Estimates, from a fitted model

Each compound, then its ML-estimated bulk modulus [GPa]
Fe3O 150
Ta$_3$Ge 200
NiC$_2$ 220
Ni$_3$O$_2$ 180
Li$_4$Ga$_3$Cl$_3$O$_5$ 46
TlBr$_9$C$_3$ 10
Na$_{0.2004}$Ag$_{0.8016}$Al$_{1.024}$Si$_{1.979}$O$_6$ 120
Zn$_6$As$_4$H$_{14}$O$_{23}$ 49
PtSeO$_3$ 38
BaTl4Te7 25
Ca(ClO$_3$)$_2$ 25
CdBrF 40
BaSb$_{12}$V$_4$ 74
Fe0.22Mg1.78SiO4 140
EuZnO$_3$ [Pnma] 160
ScHS$_2$ [Pnma] 33